- Nb1 Ti4 V5 (space group P4/mmm): ML-DFT (r2SCAN) bulk modulus of elasticity 115 GPa
- Cr2 O12 Zn5 (space group C2/m): ML-DFT (r2SCAN) bulk modulus of elasticity 94 GPa
- Ag1 F6 Ni1 Zn1 (space group C2/c): ML-DFT (r2SCAN) bulk modulus of elasticity 76 GPa
- Pt11 Rh1 Sn12 Zn3 (space group Pmma): ML-DFT (r2SCAN) bulk modulus of elasticity 133 GPa
- B2 Cr1 W1 (space group I-4m2): ML-DFT (r2SCAN) bulk modulus of elasticity 298 GPa
- Al2 Cu2 Lu2 O1 (space group I4/mmm): ML-DFT (r2SCAN) bulk modulus of elasticity 108 GPa
- Cr1 Hf2 In1 (space group P4/mmm): ML-DFT (r2SCAN) bulk modulus of elasticity 125 GPa
- La8 S5 (space group C2/m): ML-DFT (r2SCAN) bulk modulus of elasticity 52 GPa